Neural-network predictions for possibly hypothetical materials (not simulated directly).

Q: What does ML-DFT-HSE06 give for Si on Zn's site in Li2ZnSiTe4 [I-42m] (remark: further charges may be stable)?
A: The (+/0) defect level above the top of the valence band is 0.83 eV.